Machine-learning estimates, not calculations

Calculations on Mn on Al's site next to interstitial K in wurtzite AlN (P63mc) with surrogate HSE yield a pairing energy for Mn_Al[0] + K_i[+] → (Mn_Al-K_i)[+] (positive means attraction) of 0.37 eV.
With estimated HSE, we obtain for a defect pair of a calcium substitutional on silicon and an interstitial carbon atom in alpha-quartz silicon(IV) oxide a pairing energy for Ca_Si[2−] + C_i[+] → (Ca_Si-C_i)[−] (positive means attraction) of 3.34 eV.
Calculations on a defect pair of a zirconium substitutional on aluminum and an interstitial iron atom in alpha-aluminum(III) oxide (R-3c, no. 167) with surrogate HSE yield a pairing energy for Zr_Al[+] + Fe_i[2+] → (Zr_Al-Fe_i)[3+] (positive means attraction) of -0.64 eV.
With ML-predicted HSE, we obtain for As on Si's site next to Ge on Si's site in diamond cubic Si (Fd-3m) a pairing energy for As_Si[+] + Ge_Si[0] → (As_Si-Ge_Si)[+] (positive means attraction) of -0.01 eV.